Approximate values from a learned model for possibly hypothetical materials (not simulated directly):

* TiIr on β-Ga2O3(001): ML-r2SCAN interfacial energy per unit area (γ_int) -1.6 J m-2
* Os3Au/a-SiO2: ML-r2SCAN (remark: a learned potential made the glass; this method failed a lab check) WF_eff 4.5 eV
* NiLa2SrBa (P4/mmm, no. 123): ML-r2SCAN compression modulus 23 GPa
* Sn2GaLa3CaSr (Pmm2, no. 25): ML-r2SCAN compression modulus 42 GPa
* Sb (0001) in contact with FeB-structured TiSi (110): ML-r2SCAN+rVV10 (remark: this method failed a lab check) ideal work of separation 0.9 J m-2
* Ta3Ti/a-HfSiO4, with 2 interfacial O atoms per nm²: ML-r2SCAN (remark: a learned potential made the glass) rigid work of separation 2.3 J m-2
* a-La0.62Ti0.24Mg0.08Ga0.06O1.58: ML-r2SCAN with HSE06's shift (remark: a learned potential made the glass; this method failed a lab check) estimated optical gap E_opt from Tauc extrapolation 4.7 eV
* Nb3Te/GaP (001) contact: ML-r2SCAN with HSE06 band edges (remark: this method failed a lab check) φBn 1.1 eV
* HfAg2F8 (P-3m1, no. 164), Ag–Hf exchange defect, charge: 0: ML-r2SCAN antisite pair formation energy (nearby sites) 1.6 eV
* NiBaGe (Pnma, no. 62): ML-r2SCAN ρ(300 K) 128 μΩ-cm
* Zr2Rh (Cmce, no. 64), V_Rh× defect, Rh-rich conditions: ML-r2SCAN energy of formation 3.1 eV
* Sc3TaTi2 (P-3m1, no. 164): ML-r2SCAN plasma energy ħω_p 2.3 eV
* PtO2 (R-3m, no. 166), Pt–O exchange defect, charge: 0: ML-r2SCAN+rVV10 antisite pair formation energy (nearby sites) 6.8 eV
* interface of LaGaxSc1−xO3 (x = 0.75) with NaNbO3 on BaTiO3(001): an ML model of a dielectric-dependent hybrid + SOC (remark: this method failed a lab check) conduction-band offset (NaNbO3 minus LaGa0.75Sc0.25O3) -3.0 eV
* film of Nb3Al2C (100) on BaGeO3 (001): ML-r2SCAN+rVV10 (remark: this method failed a lab check) ideal work of separation 1.4 J m-2
* IrAsSe (Pca21, no. 29): ML-r2SCAN+rVV10 enthalpy of formation -0.6 eV per atom
* amorphous Co54Hf31Ni10Al5: ML-r2SCAN (remark: a learned potential made the glass) material density 11.2 g/cm3
* K2Te (111)/CdGeAs2 (100) interface: ML-r2SCAN+rVV10 with HSE06 band edges valence-band offset (K2Te minus CdGeAs2) -0.9 eV
* amorphous hafnium lanthanum oxynitride (Hf0.97La0.03O1.3N0.457): ML-r2SCAN+rVV10 (remark: a learned potential made the glass) formation energy per atom -3.2 eV per atom
* C6H6CdN10O2S (P-1, no. 2): ML-r2SCAN+rVV10 enthalpy of formation 0.0 eV per atom
* Ru2Si/GaN (0001) contact: ML-r2SCAN with HSE06 band edges (remark: this method failed a lab check) φBn 1.2 eV
* Si2Ge3S4O6 (I4/m, no. 87): ML-r2SCAN enthalpy of formation -1.6 eV per atom
* a-Te0.42S0.27Nb0.25Ge0.06: ML-r2SCAN+rVV10 (remark: a learned potential made the glass) material density 5.0 g/cm3
* Fe (100)/PbSe (111) contact: ML-r2SCAN+rVV10 with HSE06 band edges (remark: this method failed a lab check) φBn -0.4 eV
* Pd4Sr3As4 (Pmmm, no. 47): ML-r2SCAN estimated VBM–CBM gap 0.0 eV
* BiSeZn (C2/m): ML-r2SCAN+rVV10 enthalpy of formation -0.4 eV per atom
* Zn2PbCaF8 (I-4, no. 82), temperature: 300 K: ML-r2SCAN monoisotopic lattice thermal conductivity 1.3 W/(m·K)
* amorphous SiO2/HfO2 gate stack with 50% Li–50% P oxide dipole layer: ML-r2SCAN (remark: a learned potential made the glass; this method failed a lab check; the HfO2 is largely crystalline) threshold voltage shift -0.74 V
* interface of β-(AlxGa1−x)2O3 (x = 0.375) with β-Al0.75In0.5Ga0.75O3 on β-Al0.25Ga1.75O3(010): an ML model of a dielectric-dependent hybrid + SOC (remark: this method failed a lab check) conduction-band offset (β-Al0.75In0.5Ga0.75O3 minus β-Al0.75Ga1.25O3) -0.9 eV
* RaLaFe2O5 (Pmm2): ML-r2SCAN static dielectric constant ε0 30
* Sr3InNb2O9 (P-3m1): ML-HSE06 estimated VBM–CBM gap 0.0 eV
* Ag2PtTm3 (P-3m1, no. 164): ML-r2SCAN enthalpy of formation -0.7 eV per atom